Surrogate-model predictions

Fm-3m Rh(111) on Fm-3m Th(111) by surrogate r2SCAN+rVV10 -> work of separation 5.08 J/m²
β-MoTe2(001)/TiAl(001) by surrogate r2SCAN+rVV10 -> work of separation 2.08 J/m²
BaHI(001)/In2O3(100) by surrogate r2SCAN+rVV10 -> work of separation 0.63 J/m²
Mg(0001) on N-ended MoN(11−20) by surrogate r2SCAN+rVV10 (remark: this method has passed no lab check, and failed one on pairs that react) -> work of separation 1.84 J/m²
ZrSi2(010)/Co2MnGe(100) by surrogate r2SCAN+rVV10 -> work of separation 4.59 J/m²
Co(0001) on Ca-ended CaSnO3(010) by surrogate r2SCAN+rVV10 (remark: this method failed a lab check: a work of adhesion's change between two substrates) -> work of separation 1.18 J/m²
TiN(001) on MoO3(100) (molybdite structure) by surrogate r2SCAN+rVV10 (remark: this method failed a lab check: a work of adhesion's change between two substrates) -> work of separation 1.47 J/m²
Hf3Al3C5(0001)/HfB2(11-20) by surrogate r2SCAN+rVV10 -> work of separation 3.33 J/m²
YCo5(0001)/BaHCl(001) by surrogate r2SCAN+rVV10 (remark: this method failed a lab check: work of separation) -> work of separation 0.73 J/m²
Y(0001) on RhSi(110) by surrogate r2SCAN+rVV10 (remark: this method has passed no lab check, and failed one on pairs that react) -> work of separation 3.48 J/m²
HfRu(100)/Ru7B3(10-10) by surrogate r2SCAN+rVV10 -> work of separation 5.31 J/m²
Mo2B(001)/YPt3(110) by surrogate r2SCAN+rVV10 -> work of separation 4.99 J/m²
Pm-3m PrHg(111) on P42/mnm MgF2(100) by surrogate r2SCAN+rVV10 (remark: this method failed a lab check: work of separation) -> work of separation 0.72 J/m²
AlPO4(0001)/KErTe2(10-14) by surrogate r2SCAN+rVV10 -> work of separation 1.22 J/m²
CuMnAs(100)/AlInAs2(100) [zincblende (110)] by surrogate r2SCAN+rVV10 (remark: this method failed a lab check: work of separation) -> work of separation 1.2 J/m²
I41/amd Mg2NF(001) on Immm Na2PtO2(010) by surrogate r2SCAN+rVV10 -> work of separation 0.84 J/m²
Fd-3m LaPt2(110) on P21/m ZrSe3(001) by surrogate r2SCAN+rVV10 (remark: this method failed a lab check: work of separation) -> work of separation 1.6 J/m²
FePd(101)/MgSb2O6(101) by surrogate r2SCAN+rVV10 (remark: this method failed a lab check: work of separation) -> work of separation 1.93 J/m²
Sr3Ti2O7(001)/Ca3BN3(110) by surrogate r2SCAN+rVV10 -> work of separation 0.69 J/m²
Ru2Si(001)/YCu5(10-10) by surrogate r2SCAN+rVV10 -> work of separation 3.36 J/m²
Cr2AlC(10-10)/Pb2OClF(001) by surrogate r2SCAN+rVV10 (remark: this method failed a lab check: work of separation) -> work of separation 0.75 J/m²
ZnO(10-10)/Nb2O5(111) by surrogate r2SCAN+rVV10 -> work of separation 1.08 J/m²
Pnma TiSi(001) on Pnnm PtGe2(101) by surrogate r2SCAN+rVV10 -> work of separation 2.31 J/m²
I4/mcm W2B(101) on C2/m TaAs2(20-1) by surrogate r2SCAN+rVV10 -> work of separation 3.35 J/m²